* NbGa$_3$ (Immm, no. 71): ML-DFT-r2SCAN bulk modulus 133 GPa
* YMn2PSeO4 (P21, no. 4): ML-DFT-r2SCAN bulk modulus 80 GPa